# Learned estimates of DFT results for real and hypothetical materials

CuAu5In4 (space group Immm); ML-r²SCAN; DOS at the Fermi level 0.322 per eV per atom
InSbS (space group C2/m); ML-r2SCAN+rVV10 and r2SCAN; hole-polaron binding energy Eb 15.9 meV